Machine-learning estimates, not calculations

Within surrogate r²SCAN, P(i) migration in monoclinic HfO2 (+3 charge state) is found to have a migration barrier of 2.65 eV.

Sr migration by the vacancy mechanism in MgO [Fm-3m] (rock-salt, on Mg's site, paired with a vacancy of Mg, charge -2) was studied in ML-predicted r²SCAN, where its migration barrier equals 2.46 eV.

Migration of the Ta(Si)–Vac(Si) pair in Si (-1 charge state) was studied in surrogate r²SCAN, where its migration barrier equals 2.25 eV.

Within ML-predicted HSE, Au(i) migration in rhombohedral LaAlO3 (+1 charge state) is found to have a migration barrier of 1.1 eV.

Migration of the B(Al)–Vac(Al) pair in AlAs (-3 charge state) was studied in estimated HSE, where its migration barrier equals 2.27 eV.

Zn(i) migration in corundum Al2O3 (neutral) was studied in ML-estimated HSE, where its migration barrier equals 1.5 eV.

Mn(i) migration in rhombohedral LiTaO3 (+2 charge state) was studied in ML-predicted r²SCAN, where its migration barrier equals 1.44 eV.

P(i) migration in GaN (+1 charge state) was studied in surrogate HSE, where its migration barrier equals 1.33 eV.